Machine-learning estimates, not calculations

Crystal	Method	Remark	Result
SnO₂ (100)/Ce (001) interface	surrogate r2SCAN+rVV10	this method failed a lab check: a work of adhesion's change between two substrates	ideal work of separation (W_sep) 5.25 J m⁻²
YPd₃ (111) grown on Pt₂Ge (112̄1)	surrogate r2SCAN+rVV10	-	separation work 3.12 J m⁻²
Ag (110) grown on PrPt₂ (110)	surrogate r2SCAN+rVV10	-	separation work 2.32 J m⁻²
HfSiS (001) grown on Hf₂Si (101)	surrogate r2SCAN+rVV10	-	separation work 1.34 J m⁻²
Pa-3 PdAs2(100) on Pm-3m YZn(110)	surrogate r2SCAN+rVV10	-	separation work 2.57 J m⁻²
P63/mmc Ta3AlC2(0001) on P63/mmc Pm(0001)	surrogate r2SCAN+rVV10	-	separation work 3.3 J m⁻²
P6/mmm NbB2(0001) on Fm-3m Co2FeAl(111)	surrogate r2SCAN+rVV10	-	separation work 5.3 J m⁻²
CoB (210) grown on Sr₃Ti₂O₇ (001)	surrogate r2SCAN+rVV10	this method failed a lab check: work of separation	separation work 1.6 J m⁻²
Fm-3m ZrO2(111) on Pnma BaBr2(001)	surrogate r2SCAN+rVV10	-	separation work 0.58 J m⁻²
Cd (101̄1) grown on BaAg₅ (112̄1)	surrogate r2SCAN+rVV10	-	separation work 1.73 J m⁻²
HfSi (110) grown on Nb₃Te (110)	surrogate r2SCAN+rVV10	-	separation work 4.53 J m⁻²
Ti₅Si₄ (100) grown on Co₂FeAl (111)	surrogate r2SCAN+rVV10	-	separation work 4.7 J m⁻²